{"formula": "amorphous P0.8Y0.2O2.3 on GaN", "xc": "ML-r2SCAN with hybrid band edges", "remark": "a learned potential made the glass; this method failed a lab check", "conduction-band offset ΔEc (P0.8Y0.2O2.3 relative to GaN) [eV]": 4.59}
{"formula": "NaNdTi2O6(100) surface", "sg": "#26", "case": "from the bulk band edges", "xc": "ML-HSE06", "remark": "4f levels left out", "ionization potential (IP) [eV]": 6.81}
{"formula": "Zr6MoAg", "sg": "#139", "xc": "ML-r²SCAN", "formation enthalpy [eV per atom]": 0.01}
{"formula": "Cu2MgSnTe4", "sg": "I-4", "case": "(110) surface", "xc": "ML-r2SCAN+rVV10", "surface energy [J m-2]": 0.54}
{"formula": "Li2Rb3IO6", "sg": "#12", "xc": "ML-r²SCAN", "valence-band hole effective mass [m_0]": 5.8}
{"formula": "La8Sn9Sb4S19", "sg": "P21/m", "xc": "ML-r2SCAN+rVV10", "formation enthalpy [eV per atom]": -1.44}
{"formula": "KY2CrTeSe2O10(010) surface", "sg": "#8", "xc": "ML-r²SCAN", "ionization potential (IP) [eV]": 5.03}
{"formula": "BeC7P8", "sg": "#216", "xc": "ML-r²SCAN", "formation enthalpy [eV per atom]": 0.02}